Machine-learning estimates, not calculations

Within surrogate r²SCAN+rVV10, YNi$_{2}$(111) (Fd$\bar{3}$m) grown on CdF$_{2}$(111) (Fm$\bar{3}$m) (remark: this method failed a lab check: work of separation) is found to have a work of interfacial separation of 2.2 J/m2.

Within surrogate r²SCAN+rVV10, Fm-3m Rh(100) on C2/c SnNb2O6(001) (remark: this method failed a lab check: work of separation) is found to have a work of interfacial separation of 1.6 J/m2.

Ag$_{3}$Sn(100) (Pmmn) grown on CaTi$_{2}$O$_{4}$(010) (Cmcm) was studied in surrogate r²SCAN+rVV10, where its work of interfacial separation equals 1.6 J/m2.

HfGe$_{2}$(001) (Cmcm) grown on LaNbO$_{4}$(010) (C2/c) was studied in surrogate r²SCAN+rVV10 (remark: this method failed a lab check: work of separation), where its work of interfacial separation equals 1.1 J/m2.

BP(110) (F$\bar{4}$3m) grown on Sr$_{2}$PdO$_{3}$(001) (Immm) was studied in surrogate r²SCAN+rVV10, where its work of interfacial separation equals 0.6 J/m2.

P-31c Ti3O(0001) on P-6m2 TaN(11-20) was studied in surrogate r²SCAN+rVV10, where its work of interfacial separation equals 5 J/m2.

Within surrogate r²SCAN+rVV10, Co$_{2}$AlSi$_{2}$(01$\bar{1}$1) (P$\bar{3}$m1) grown on AlGaN$_{2}$(010) (Pmc2$_{1}$) [wurtzite (10-10)] (remark: this method failed a lab check: work of separation) is found to have a work of interfacial separation of 2 J/m2.

Fm-3m LiBr(100) on P21/c ZnAs2(100) was studied in surrogate r²SCAN+rVV10, where its work of interfacial separation equals 0.3 J/m2.

P6/mmm NdGa2(10-11) on Fm-3m Al(100) was studied in surrogate r²SCAN+rVV10, where its work of interfacial separation equals 2 J/m2.

FeB-structured ZrSi(111) covered by Cu(111) was studied in surrogate r²SCAN+rVV10 (remark: this method has passed no lab check, and failed one on pairs that react), where its work of separation (WoS) equals 2.8 J/m2.

Within surrogate r²SCAN+rVV10, Co(110) (Fm$\bar{3}$m) grown on PdF$_{4}$(010) (Fdd2) (remark: this method failed a lab check: work of separation) is found to have a work of interfacial separation of 3.8 J/m2.

Within surrogate r²SCAN+rVV10, Pmmn Cu3Ge(001) on Pmn21 Cu2MgSiSe4(010) (remark: this method failed a lab check: work of separation) is found to have a work of interfacial separation of 0.9 J/m2.

Within surrogate r²SCAN+rVV10, LaMg(110) (Pm$\bar{3}$m) grown on Fe$_{2}$B(001) (I4/mcm) is found to have a work of interfacial separation of 2.8 J/m2.

spinel-structured ZnAl$_{2}$O$_{4}$(001) covered by Au(111) was studied in surrogate r²SCAN+rVV10 (remark: this method failed a lab check: a work of adhesion's change between two substrates), where its work of separation (WoS) equals 0.8 J/m2.

Within surrogate r²SCAN+rVV10, Pm-3m RuAl(110) on R-3m Bi2Te2Se(0001) (remark: this method failed a lab check: work of separation) is found to have a work of interfacial separation of 1.4 J/m2.

fluorite-structured ThO$_{2}$(111) covered by Pb(111) was studied in surrogate r²SCAN+rVV10 (remark: this method failed a lab check: a work of adhesion's change between two substrates), where its work of separation (WoS) equals 0.4 J/m2.

W$_{2}$C(101) (Pbcn) grown on Po(100) (Pm$\bar{3}$m) was studied in surrogate r²SCAN+rVV10, where its work of interfacial separation equals 2.5 J/m2.

NdZn(111) (Pm$\bar{3}$m) grown on Fe$_{4}$N(100) (Pm$\bar{3}$m) was studied in surrogate r²SCAN+rVV10, where its work of interfacial separation equals 3.1 J/m2.

Within surrogate r²SCAN+rVV10, YPt$_{3}$(111) (Pm$\bar{3}$m) grown on TiTc(111) (Pm$\bar{3}$m) is found to have a work of interfacial separation of 3.8 J/m2.

Within surrogate r²SCAN+rVV10, P63/mmc MoTe2(0001) on Fd-3m C(110) is found to have a work of interfacial separation of 0.4 J/m2.

TaC(100) (Fm$\bar{3}$m) grown on Ni$_{2}$In$_{3}$(01$\bar{1}$1) (P$\bar{3}$m1) was studied in surrogate r²SCAN+rVV10, where its work of interfacial separation equals 2.1 J/m2.

LaOCl(001) (P4/nmm) grown on PbZrO$_{3}$(001) (Pbam) was studied in surrogate r²SCAN+rVV10, where its work of interfacial separation equals 0.8 J/m2.

AlSb(100) (F$\bar{4}$3m) grown on InP(110) (F$\bar{4}$3m) was studied in surrogate r²SCAN+rVV10, where its work of interfacial separation equals 1.4 J/m2.

ZrB$_{12}$(110) (Fm$\bar{3}$m) grown on Au(110) (Fm$\bar{3}$m) was studied in surrogate r²SCAN+rVV10, where its work of interfacial separation equals 3.1 J/m2.

P-6m2 MoC(10-10) on I-4 ZnAl2Se4(001) was studied in surrogate r²SCAN+rVV10 (remark: this method failed a lab check: work of separation), where its work of interfacial separation equals 1 J/m2.

Within surrogate r²SCAN+rVV10, Pd$_{7}$Se$_{2}$(001) (P2$_{1}$/c) grown on IrSi(011) (Pnma) is found to have a work of interfacial separation of 2.8 J/m2.

Within surrogate r²SCAN+rVV10, Fe$_{3}$Al(110) (Fm$\bar{3}$m) grown on VIr$_{3}$(100) (Pm$\bar{3}$m) is found to have a work of interfacial separation of 5.4 J/m2.

Within surrogate r²SCAN+rVV10, I-43d Y2C3(100) on Fm-3m Rh2P(100) is found to have a work of interfacial separation of 3.6 J/m2.

V$_{3}$B$_{4}$(001) (Immm) grown on VTc(111) (Pm$\bar{3}$m) was studied in surrogate r²SCAN+rVV10, where its work of interfacial separation equals 5.1 J/m2.

Within surrogate r²SCAN+rVV10, TaN-terminated ε-Fe2N-structured Ta$_{2}$N(11$\bar{2}$1) covered by Sn(100) (remark: this method has passed no lab check, and failed one on pairs that react) is found to have a work of separation (WoS) of 2.4 J/m2.

PtSb(10$\bar{1}$0) (P6$_{3}$/mmc) grown on SrIn$_{2}$P$_{2}$(0001) (P6$_{3}$/mmc) was studied in surrogate r²SCAN+rVV10 (remark: this method failed a lab check: work of separation), where its work of interfacial separation equals 1.5 J/m2.

Pb(100) (Fm$\bar{3}$m) grown on Mo$_{3}$Ge(100) (Pm$\bar{3}$n) was studied in surrogate r²SCAN+rVV10, where its work of interfacial separation equals 2.4 J/m2.